Approximate values: calculated results with some random noise added.

The short answer is that the approximate r2SCAN+rVV10 with HSE06 band edges Φ_Bp for a film of Ni (100) [Fm-3m] on B6O (01-12) [R-3m] (remark: this method failed a lab check: a barrier's change between two metals on one substrate) is 1.21 eV.
For a system consisting of amorphous Hf0.8Ti0.2O1.22N0.52/4H-SiC (remark: a learned potential made the glass), the approximate r2SCAN with hybrid band edges valence band discontinuity (barrier for holes from 4H-SiC into Hf0.8Ti0.2O1.22N0.52) is 0.84 eV.
The Φ_Bp for a film of Ti2AlC (0001) [P63/mmc] on YNiBi (110) [F-43m] (remark: this method failed a lab check: a barrier's change between two metals on one substrate), according to approximate r2SCAN+rVV10 with HSE06 band edges, is 0.49 eV.
The approximate r2SCAN+rVV10 with HSE06 band edges prediction for the Φ_Bp of a film of Ac (100) [Fm-3m] on CuScO2 (11-20) [P63/mmc] (remark: this method failed a lab check: a barrier's change between two metals on one substrate) is 2.5 eV.
Approximate r2SCAN+rVV10 with HSE06 band edges | monolayer SnS2 supported on Mg (0001) (remark: the sheet didn't stay whole; this method failed a lab check: a barrier's change between two contacts, against spectra) | Φ_Bp | about 2.79 eV
Q: What is the approximate r2SCAN with HSE06 band edges Φ_Bp for largely disordered Ni3Hf on amorphous Al2O3 (remark: a learned potential made the glass; doubtful)? A: 4.60 eV.
The Φ_Bp for Ge (100) with a Pt3In overlayer (remark: this method failed its lab check), according to approximate r2SCAN with HSE06 band edges, is about 0.4 eV.
Question: For amorphous Dy2O3/4H-SiC (remark: a learned potential made the glass; 4f levels left out), what is the valence band discontinuity (barrier for holes from 4H-SiC into Dy2O3) in approximate r2SCAN with hybrid band edges? Answer: about 2.5 eV.
The value we adopt for the approximate r2SCAN with HSE06 band edges Φ_Bp of SiGe (100) with a LaH2 overlayer (remark: this method failed its lab check) is 0.5 eV.
For amorphous Zn0.9Hf0.1O0.8N0.2/Ge (remark: a learned potential made the glass; this method failed its lab check), approximate r2SCAN with hybrid band edges gives the valence band discontinuity (barrier for holes from Ge into Zn0.9Hf0.1O0.8N0.2) as 2.0 eV.
With exchange and correlation described by approximate r2SCAN+rVV10 with HSE06 band edges, the Φ_Bp for a film of Ti2AlN (0001) [P63/mmc] on ZnSiO3 (100) [C2/c] (remark: this method failed a lab check: a barrier's change between two metals on one substrate) is about 4.84 eV.
Question: For 6H-SiC (0001) with a Ni2Ga3 overlayer (remark: this method failed its lab check), what is the Φ_Bp in approximate r2SCAN with HSE06 band edges? Answer: 1.7 eV.
